Estimates, from a fitted model

For each compound: ML-estimated lattice constant a [ångströms]; ML-estimated atomic volume Ω [Å³]; ML-estimated H_V [GPa]; ML-estimated highest optical phonon frequency [cm⁻¹]
CuTbFeSrO5 [P4mm]: 3.861 12.26 7.1 650
C1 Er1 Ta2 Zr2 [I4/mmm]: 3.841 19.14 5.6 484
B20 Ru2 Ti1 [Fd3̄m]: 7.12 7.76 29 1087
Cu2 Li1 Tl1 [Fm3̄m]: 6.34 15.23 1.5 339
Hf2 La1 N3 [P3̄m1]: 3.706 13.46 19 557
GdAl0.36Si1.64 [I41/amd]: 4.904 19.66 4.8 417
K2Si3SnS9 [P63/m]: 8.66 24.3 1.6 611
HCl₀.₅N₀.₅ [Fm3̄m]: 7.57 12.35 0.41 3123
Bi1 Cd1 H1 O3 [P6̄]: 8.27 13.72 3.2 1607
Na2HgF4 [I4/mmm]: 5.866 14.07 1.0 412
Ga5 Ti1 V1 [P4/mmm]: 4.879 15.52 3.8 304
Al2 Hg1 O4 [Fd3̄m]: 8.64 10.57 10 785
In24 Tm5 [I4̄3m]: 7.22 24.9 1.3 162
Dy₀.₄Y₀.₆AgGe [P6̄2m]: 7.47 20.4 3.9 221
Eu4 O1 Sb2 [I4/mmm]: 4.884 29.2 2.9 248
Cu₈.₉₉₆Pd₀.₉₄Ru₀.₁Sn₂.₉₆₄ [P6₃/m]: 8.09 14.15 5.0 235
Mn3CoSi0.54Ge0.46 [P213]: 6.92 12.45 9 395
La₁.₉₄Pr₀.₀₆C₂.₅₆₆ [I4̄3d]: 10.68 18.47 6.6 1007
Fe10 Sm1 Ti2 [I4/mmm]: 8.49 13.72 7.5 337
Al2 Co5 P1 [I4/mcm]: 6.59 11.45 8 449
O12 P3 Rb1 Se2 [P6₃]: 8.21 14.16 4.1 1175
Al1 Ti1 Zr1 [F4̄3m]: 6.53 18.90 7.2 344
Mn1 Ni1 Pb1 Ru1 [Fm3̄m]: 6.51 15.07 3.1 211
Cl1 Ga8 Sb8 Se1 [P4]: 9.74 27.4 3.6 275
F1 Fe1 Sn1 [P6₃/mmc]: 4.319 16.00 3.5 335
Gd31Rh20 [I4/mcm]: 8.70 23.6 2.6 173
Co1 Li1 P1 [P4/nmm]: 3.612 12.97 5.6 458
MgAgBr [P-62m]: 6.70 23.3 1.3 262
P1 Pt1 Sc1 [P6̄2m]: 6.46 15.72 6.9 354
Ti2AlC0.3672B0.0408N0.392 [P63/mmc]: 3.261 13.80 4.9 681
Mn1 O6 Rb2 Se2 [R3̄m]: 5.704 16.39 1.8 797
Cu1 Rh3 [Fm3̄m]: 3.817 13.32 1.5 243